Compound; Symmetry; System; Method; Remark; Result
amorphous Si-Ta-B-Ba-O (cation ratio Si:Ta:B:Ba = 59:17:12:12); -; -; ML-r²SCAN+rVV10; a learned potential made the glass; Young's modulus (Y) 56 GPa
amorphous Ga19.8Si19O48.4N12.9; -; -; an ML model of a learned potential; -; density 3.34 g/cm^3
LaNiSb2; P4/nmm; (001) surface; an ML model of the study of adsorption in HSE06 (starting from r²SCAN's structures); -; energy of hydrogen adsorption with the Heyd–Scuseria–Ernzerhof (HSE06) functional -0.10 eV
a-SiO2/a-HfO2 interface with Gd–Sc oxide interlayer (cation ratio 75:25); -; -; ML-r2SCAN; "a learned potential made the glass; this method failed a lab check; the HfO2 is largely crystalline"; change in threshold voltage -0.380 V
orthorhombic Mg1 Mn1 N2; Pna21; -; ML-PBEsol with spin–orbit coupling; -; ρ(300 K) 86 micro-ohm cm
PbHf0.25Sn0.75O3/LaGa0.5In0.5O3 heterojunction on SrTiO3(001); -; -; an ML model of a dielectric-dependent hybrid with spin–orbit coupling; this method failed a lab check; VBM of the first layer relative to the second layer 0.73 eV
trigonal As6 Bi2 Er8 Ga2 Pd3; P-3m1; (0001)-oriented surface; ML-r2SCAN; -; Ead of H using r²SCAN 0.08 eV
film of Bi2SiO5(100) [Cmc21] on Rh2S3(100) [Pbcn]; -; -; ML-r²SCAN+rVV10 with HSE06 band edges; -; VBM of the film relative to the substrate -2.14 eV
amorphous In-Zn-Si-Hf-O (cation ratio In:Zn:Si:Hf = 44:26:26:4); -; -; ML-r²SCAN+rVV10; a learned potential made the glass; Young's modulus (Y) 95 GPa
Ag2ZnSnS4(001) [I-42m] with a SrBiO3(10-1) [P21/c] overlayer; -; -; ML-r²SCAN+rVV10; this method failed a lab check; separation work 0.74 J m-2
monoclinic Ca6 N1 P1; C2/m; (110)-oriented surface; ML-r2SCAN; -; vacuum work function 2.79 eV
ZrIr2/6H-SiC(000-1) Schottky contact; -; -; ML-r²SCAN with HSE06 band edges; this method failed a lab check; electron barrier height 0.98 eV
orthorhombic RbInAsO4·6H2O; Pmn21; -; ML-HSE06+D3; -; predicted band gap Eg 5.16 eV
orthorhombic Ba3 Cl2 Cr1 O8 Zn3; Pnma; -; ML-r²SCAN+rVV10; -; ΔHf -2.38 eV atom⁻¹
tetragonal ordered CuIn0.5Al0.5Te2; I-42m; point defect Ag_In, in the growth that favours it most; ML-r²SCAN+rVV10 with HSE06 band edges; further charges may be stable; formation energy with the Fermi level at midgap 0.52 eV
rhombohedral B1 O3 Y1; R-3c; -; ML-r2SCAN; -; average electron effective mass 0.99 m_0
trigonal Se2 Zr1; P-3m1; point defect Nb_Zr; ML-HSE06; further charges may be stable; (+/0) charge transition level above the VBM 0.48 eV
amorphous Bi-Sn-La-O (cation ratio Bi:Sn:La = 42:39:19); -; -; ML-r²SCAN with HSE06's shift; "a learned potential made the glass; this method failed a lab check"; predicted Tauc gap energy ET 3.27 eV
tetragonal Al1 Au1 S2; P-4m2; point defect S_Al, in the growth that favours it most; ML-r²SCAN with HSE06 band edges; further charges may be stable; formation energy with the Fermi level at midgap 1.93 eV
TeSe5; C2; As on Se's site; ML-r²SCAN+rVV10 with HSE06 band edges; further charges may be stable; (+/0) charge transition level above the VBM 0.18 eV
AlP/Zn0.4375Cd0.5625S0.4375Se0.5625 heterojunction on GaAs(001); -; -; ML-HSE06 with spin–orbit coupling; this method failed a lab check; VBM of the first layer relative to the second layer 0.22 eV
MgNiRu; F-43m; (110) surface; ML-r²SCAN+rVV10; -; vacuum work function 4.17 eV
NiV2F12; P21; -; ML-r²SCAN+U; -; predicted band gap Eg 2.46 eV
orthorhombic As8 Mg2 Nd4 Ta1 Ti1; Cmmm; -; ML-r2SCAN; -; ΔHf -1.20 eV atom⁻¹